Task: estimate the ML-r2SCAN and r2SCAN+rVV10 result for Tl2SiSe3 (P-1, No. 2).
Answer: high-frequency dielectric constant 7.4